Surrogate-model predictions

The F_O-Sr_Y associate in cubic Y2O3 was studied in ML-predicted hybrid DFT (HSE06), where its Eb (energy cost of separating the pair) for F_O⁰ + Sr_Y⁻ → (F_O–Sr_Y)⁻ equals 0.23 eV.
Within ML-predicted hybrid DFT (HSE06), the F_O-Mn_i associate in wurtzite ZnO is found to have an Eb (energy cost of separating the pair) for F_O⁺ + Mn_i²⁺ → (F_O–Mn_i)³⁺ of -1.04 eV.
Within estimated hybrid DFT (HSE06), Ag on Zn's site next to interstitial N in zinc-blende ZnS in F-43m is found to have an Eb (energy cost of separating the pair) for neutral defects of 1.15 eV.
The Ag_Si-Fe_i associate in 4H-SiC in P6_3mc was studied in ML-estimated hybrid DFT (HSE06), where its Eb (energy cost of separating the pair) for Ag_Si²⁻ + Fe_i⁰ → (Ag_Si–Fe_i)²⁻ equals 1.81 eV.
Te on P's site next to interstitial Li in zinc-blende GaP in F-43m was studied in ML-estimated hybrid DFT (HSE06), where its Eb (energy cost of separating the pair) for neutral defects equals -0.2 eV.
Within ML-hybrid DFT (HSE06), the Ca_Ge-H_i associate in rutile GeO2 in P4_2/mnm is found to have an Eb (energy cost of separating the pair) for Ca_Ge²⁻ + H_i⁺ → (Ca_Ge–H_i)⁻ of 1.35 eV.
Pd on Si's site next to Sb on Ge's site in zinc-blende SiGe in F-43m (an ordered alloy) was studied in ML-estimated hybrid DFT (HSE06), where its Eb (energy cost of separating the pair) for Fermi energy at the valence band edge equals 0.17 eV.
Within estimated hybrid DFT (HSE06), the Ge_Ga-Nb_Ga associate in zincblende GaAs is found to have an Eb (energy cost of separating the pair) for Ge_Ga⁺ + Nb_Ga⁰ → (Ge_Ga–Nb_Ga)⁺ of 0.07 eV.
Within ML-predicted hybrid DFT (HSE06), the Re_Si-F_i associate in alpha-quartz SiO2 is found to have an Eb (energy cost of separating the pair) for neutral defects of 4.17 eV.
Within surrogate hybrid DFT (HSE06), interstitial Co next to interstitial Cu in diamond cubic Si in Fd-3m is found to have an Eb (energy cost of separating the pair) for Co_i⁰ + Cu_i⁰ → (Co_i–Cu_i)⁰ of 0.64 eV.
Within ML-estimated hybrid DFT (HSE06), the Li_i-Li_i associate in Cu2O in Pn-3m is found to have an Eb (energy cost of separating the pair) for Li_i⁺ + Li_i⁺ → (Li_i–Li_i)²⁺ of -0.35 eV.
The C_N-Ca_Si associate in β-Si3N4 was studied in ML-estimated hybrid DFT (HSE06), where its Eb (energy cost of separating the pair) for C_N⁰ + Ca_Si⁻ → (C_N–Ca_Si)⁻ equals 1.2 eV.
Within surrogate hybrid DFT (HSE06), the Re_Hf-Si_Zr associate in HfZrO4 in Pc (alloy with ordered site occupancy) is found to have an Eb (energy cost of separating the pair) for Re_Hf²⁺ + Si_Zr⁰ → (Re_Hf–Si_Zr)²⁺ of 0.54 eV.
Within ML-hybrid DFT (HSE06), the C_Ge-Zn_Ge associate in diamond-cubic Ge is found to have an Eb (energy cost of separating the pair) for neutral defects of 0.4 eV.
The C_O-Fe_Al associate in α-Al2O3 was studied in ML-predicted hybrid DFT (HSE06), where its Eb (energy cost of separating the pair) for Fermi energy at the conduction band edge equals -0.87 eV.
B on Si's site next to interstitial K in Si2N2O in Cmc21 was studied in estimated hybrid DFT (HSE06), where its Eb (energy cost of separating the pair) for Fermi energy at the conduction band edge equals -0.29 eV.